Rough figures, taken from calculations and perturbed at random

{"formula": "wurtzite GaN", "sg": "P63mc", "case": "S at a N site beside B substituting for Ga", "xc": "approximate HSE06", "Fermi-level-dependent binding energy at the valence band's top [eV]": 0.53}